| formula | functional | remark | p-type SBH [eV] |
|---|---|---|---|
| V2AlC on 3C-SiC(110) | ML-r2SCAN with HSE06 band edges | this method failed a lab check | 1.85 |